compound	space group	theory	estimated band gap E<sub>g</sub> [eV]
rhombohedral PtIrCu<sub>4</sub>Ba<sub>4</sub>O<sub>12</sub>	No. 166	ML-HSE06	1.3